These calculated values have been blurred a little, so none is exact.

Our approximate DFT-HSE06 estimate of the complex binding energy (energy cost of separating the pair) for neutral defects for a complex of a vacant S site and Mo-site Re (Va_S–Re_Mo) in molybdenite (molybdenum disulphide) (P63/mmc) (remark: the donor level of Re_Mo is probably too deep) is about 1.1 eV.
Approximate DFT-HSE06 complex binding energy (energy cost of separating the pair) for neutral defects for a complex of Al-site Mg and Al-site Li (Mg_Al–Li_Al) in aluminum nitride: about 0.33 eV.
Applied to a complex of interstitial H and the F self-interstitial (H_i–F_i) in fluorite calcium fluoride, approximate DFT-HSE06 gives the complex binding energy (energy cost of separating the pair) for neutral defects as 5.6 eV.
For the complex binding energy (energy cost of separating the pair) for neutral defects for a complex of interstitial H and Al-site Mg (H_i–Mg_Al) in aluminum nitride, the approximate DFT-HSE06 value is about 4.33 eV.
In approximate DFT-HSE06, the complex binding energy (energy cost of separating the pair) for neutral defects associated with a complex of S-site N and W-site Mo (N_S–Mo_W) in 2H-tungsten disulfide is about 0.79 eV.
For a complex of As-site C and Ga-site B (C_As–B_Ga) in gallium arsenide, the complex binding energy (energy cost of separating the pair) for neutral defects expected from approximate DFT-HSE06 is -0.20 eV.
